# Predictions of a model fitted to DFT for real and hypothetical materials

the interface between ScNi2Ga and AlGaN2(000-1) was studied in ML-r2SCAN with HSE06 band edges (remark: this method failed a lab check), where its n-type Schottky barrier equals 1.39 eV.